Estimates from a network trained on simulations for possibly hypothetical materials:

With ML-HSE06 hybrid DFT, we obtain for the (103) facet of tetragonal BaMn₂P₂ in I4/mmm (from the bulk band edges) an IP of 3.89 eV.
With ML-r2SCAN meta-GGA, we obtain for hexagonal Ba₃In₂Si₃ in P6₃/mmc a formation energy of -0.46 eV per atom.
Calculations on orthorhombic La₂H₈P₆O₂ in Pna2₁ with ML-r2SCAN+rVV10 yield an effective mass of holes of 1.27 m₀.
With an ML model of the study of a defect (r2SCAN+rVV10, against HSE06's band edges), we obtain for Ptᵢ in cubic ordered Mg₀.₂₅Cd₀.₇₅Te in P4̄3m (remark: further charges may be stable) a formation energy of the defect with the Fermi level at mid-gap, under growth conditions that favour it of 2.14 eV.
With ML-HSE06 hybrid DFT, we obtain for amorphous Si82Y12Al6 oxynitride with 21% N (remark: a learned potential made the glass) a predicted electronic gap counting tail states of 4.80 eV.
With ML-r2SCAN meta-GGA, we obtain for tetragonal CaNdInO₄ in I4mm a formation energy of -2.82 eV per atom.
Calculations on the (201) facet of monoclinic Ta₂₆N₃₅ in C2/m with ML-r2SCAN meta-GGA yield an E_surf of 1.74 J/m².
Calculations on S migration by the interstitial mechanism in WS2 in R3m (path: the easiest) with ML-HSE06 on a learned potential's paths yield a barrier height for migration of 0.12 eV.
With ML-r2SCAN meta-GGA, we obtain for amorphous 39.9Y₂O₃·55.9SiO₂·4.2TiO₂ (remark: a learned potential made the glass) a predicted electronic gap counting tail states of 3.97 eV.
Calculations on orthorhombic ordered Al₁.₇₅In₀.₂₅CSe₀.₅S₀.₅ in Cmc2₁ with ML-r2SCAN meta-GGA yield an elastic shear modulus of 61 GPa.
Calculations on La4MgRh in F-43m with ML-r2SCAN meta-GGA yield a bulk modulus K of 41.6 GPa.
With ML-r2SCAN with hybrid band edges, we obtain for monolayer MoSe₂ covered by Al₀.₈Ge₀.₂O₁.₆ (remark: a learned potential made the glass; this method failed a lab check) a conduction-edge offset (barrier for electrons) of 1.17 eV.